ML-r²SCAN predicts that YGa2Cu6Pd (C2/m) has a room-temperature resistivity of 17.4 uOhm cm.